Neither calculated nor measured, every value below is a machine-learned model's estimate of what the named method would find. Some random noise has been added.

We consider Pd(111) on ζ-Fe2N-type Mo2C(101) with a sheet density of 3.5e14 O atoms per cm² where the two meet (remark: this method has passed no lab check, and failed one on pairs that react), for which the ML-predicted r2SCAN+rVV10 film-substrate work of separation (including relaxation, with the impurity remaining on the surface where it is more stable) is 2.7 J/m².
With ML-predicted HSE06, the pair binding energy (neutral charge states, negative if unbound) for substitutional Sr on the Sc site next to a single Co interstitial in bixbyite Sc2O3 is 5.1 eV.
System: Be occupying one Al site as a nearest neighbour of the Li_i defect in wurtzite AlN; functional: ML-predicted HSE06; defect-pair binding energy (all species neutral, positive for attraction): 5.2 eV.
Turning to the H interstitial at the interface that Si(001) forms with Ni (remark: an idealized interface), the ML-predicted r2SCAN bulk-to-interface segregation energy amounts to -1.2 eV.
